Estimated by a model fitted to DFT

Q: What does surrogate r²SCAN+rVV10 give for orthorhombic CoGe$_2$(201)/hexagonal NbN(10$\bar{1}$0)?
A: The work of separation is 1.49 J m-2.

Q: What does surrogate r²SCAN+rVV10 give for hexagonal Nb$_2$AlC(0001)/cubic PrHg(110)?
A: The work of separation is 2.85 J m-2.

Q: What does surrogate r²SCAN+rVV10 give for tetragonal TaRu(110)/orthorhombic IrGe(011)?
A: The work of separation is 4.25 J m-2.

Task: estimate the surrogate r²SCAN+rVV10 result for W(100) [Im$\bar{3}$m]/orthorhombic ZnGeN$_2$(100) (remark: this method failed a lab check: work of separation).
Answer: work of separation 3.63 J m-2

Q: What does surrogate r²SCAN+rVV10 give for TiSi$_2$(001) [Cmcm]/tetragonal TlInTe$_2$(110) (remark: this method failed a lab check: work of separation)?
A: The work of separation is 0.98 J m-2.

Task: estimate the surrogate r²SCAN+rVV10 result for cubic BaNbO$_3$(110)/monoclinic TaTe$_2$(20$\bar{1}$).
Answer: work of separation 0.81 J m-2

Q: What does surrogate r²SCAN+rVV10 give for orthorhombic ScGe(111)/hexagonal Sm(0001)?
A: The work of separation is 2.17 J m-2.

Task: estimate the surrogate r²SCAN+rVV10 result for cubic Cu$_3$VS$_4$(110)/cubic CuCl(110).
Answer: work of separation 0.63 J m-2